Machine-learning estimates, not calculations

{"compound": "β-Ga2O3", "space_group": "C2/m", "system": "Te_{O}-Y_{Ga} complex", "method": "ML-estimated HSE06", "binding energy of the complex for E_F = E_v + E_g/2 (positive = bound) [eV]": -0.08}
{"compound": "baddeleyite-type HfO2", "system": "In_{Hf}-Be_{i} complex", "method": "ML-estimated HSE06", "binding energy of the complex for n-type limit, E_F = E_c (positive = bound) [eV]": 0.07}
{"compound": "B4 ZnO", "system": "Ca_{Zn}-N_{O} complex", "method": "surrogate HSE06", "binding energy of the complex for neutral defects (positive = bound) [eV]": 0.08}
{"compound": "Si-I", "system": "S_{Si}-Ni_{i} complex", "method": "ML-predicted HSE06", "binding energy of the complex for p-type limit, E_F = E_v (positive = bound) [eV]": 0.05}
{"compound": "beta-Si3N4", "system": "Mg_{Si}-Y_{Si} complex", "method": "ML-HSE06", "binding energy of the complex for n-type limit, E_F = E_c (positive = bound) [eV]": -1.22}
{"compound": "antiferrodistortive SrTiO3", "system": "La_{Sr}-Cu_{i} complex", "method": "surrogate HSE06", "binding energy of the complex for (La_{Sr}–Cu_{i})^2+ formed from La_{Sr}^1+ + Cu_{i}^1+ (positive = bound) [eV]": -0.11}
{"compound": "zinc-blende AlAs", "space_group": "F-43m", "system": "Sc on Al's site next to interstitial H", "method": "surrogate HSE06", "binding energy of the complex for n-type limit, E_F = E_c (positive = bound) [eV]": 0.28}
{"compound": "alpha-quartz SiO2", "space_group": "P3221", "system": "As on O's site next to P on Si's site", "method": "ML-HSE06", "binding energy of the complex for (As_{O}–P_{Si})^3+ formed from As_{O}^2+ + P_{Si}^1+ (positive = bound) [eV]": -0.83}
{"compound": "α-SnO", "system": "I_{O}-Na_{Sn} complex", "method": "surrogate HSE06", "binding energy of the complex for (I_{O}–Na_{Sn})^1+ formed from I_{O}^1+ + Na_{Sn}^1- + h⁺ (positive = bound) [eV]": 0.79}
{"compound": "zinc-blende InP", "space_group": "F-43m", "system": "W_{In}-Li_{i} complex", "method": "ML-estimated HSE06", "binding energy of the complex for p-type limit, E_F = E_v (positive = bound) [eV]": -1.01}
{"compound": "α-Al2O3", "space_group": "R-3c", "system": "B on Al's site next to Hf on Al's site", "method": "ML-HSE06", "binding energy of the complex for E_F = E_v + E_g/2 (positive = bound) [eV]": 0.51}
{"compound": "wurtzite AlN", "space_group": "P63mc", "system": "La_{Al}-Si_{N} complex", "method": "ML-HSE06", "binding energy of the complex for (La_{Al}–Si_{N})^1+ formed from La_{Al}^0 + Si_{N}^1+ (positive = bound) [eV]": 0.71}